Rough figures, taken from calculations and perturbed at random.

At the approximate hybrid DFT (HSE06) level, the migration barrier in all three dimensions for Zr<sub>i</sub> diffusion in bixbyite In<sub>2</sub>O<sub>3</sub> (net charge +4) (remark: In r2SCAN a form with the displaced host atom further from the guest, or the host further rearranged, lies up to 0.8 eV below the lowest compact form; The lowest form's or the saddle's largest moves, in the smaller cell and then in HSE06, add up to over 0.8 Å, so HSE06's value is less sure) is about 1.7 eV.
Applied to Nb on Ti's site next to a vacancy of Ti in rutile TiO2 (P42/mnm) (remark: sensitive to the host's soft mode), approximate DFT (r2SCAN) gives the pairing energy for (Nb<sub>Ti</sub>–V<sub>Ti</sub>)′′′ from Nb<sub>Ti</sub><sup>•</sup> + V<sub>Ti</sub>′′′′ (energy cost of separating the pair) as about 0.3 eV.
For a SrTi<sub>0.75</sub>Ge<sub>0.25</sub>O<sub>3</sub>/potassium metaantimonate heterostructure, coherently strained to (001)-oriented SrTi<sub>0.75</sub>Ge<sub>0.25</sub>O<sub>3</sub> (remark: this method failed a lab check: barrier for electrons), the conduction band offset of the second layer with respect to the first layer expected from approximate dielectric-dependent hybrid with spin–orbit coupling is -2.64 eV.
The table lists the approximate hybrid DFT (HSE06) acceptor level (-/0) above E<sub>v</sub> for Ge on Al's site next to a vacancy of Al in alpha-Al2O3 (R-3c) (remark: Ge_Al–v_Al can rearrange into a lower defect) as 1.9 eV.
We report the approximate hybrid DFT (HSE06) transition level (-/+) below E<sub>c</sub> for hafnium-site silicon paired with interstitial nitrogen in baddeleyite-type HfO<sub>2</sub> as about 2.97 eV.
Approximate PBE0 transition level (3+/4+) above E<sub>v</sub> for an oxygen vacancy paired with an oxygen vacancy in cubic Sc<sub>2</sub>O<sub>3</sub>: about 3.12 eV.
Evaluating the interstitial energy in the germanium interior with respect to the main interface site for interstitial Li at the GaAs/Ge(001) interface (sheet concentration of 1.55×10¹⁴ atoms/cm²) with approximate DFT (r2SCAN) gives 0.1 eV.
Method: approximate DFT (r2SCAN); property: energy to transfer the dopant from the In<sub>0.25</sub>Ga<sub>0.75</sub>N interior to the interface; structure: As_N at the In<sub>0.25</sub>Ga<sub>0.75</sub>N/GaN(0001) interface (sheet concentration of 0.71×10¹⁴ atoms/cm²); value: about 0.0 eV.
Checked the approximate hybrid DFT (HSE06) pairing energy for neutral pair from neutral constituents (energy cost of separating the pair) for zirconium-site magnesium paired with zirconium-site magnesium in monoclinic ZrO<sub>2</sub> (remark: the host may rearrange around Mg_Zr–Mg_Zr(0)) and got 1.2 eV.
